Machine-learning estimates for possibly hypothetical materials (not simulated directly)

With ML-r2SCANh, we obtain for WGa6In2N10 (P1) (remark: without LO-TO splitting) a maximum zone-center phonon frequency (no LO-TO splitting) of 843 1/cm.

With ML-HSE, we obtain for the (110) surface of Ag3Li4Na2As3S12 (P-1) (from the bulk band edges) an E_vac − E_VBM of 6.15 eV.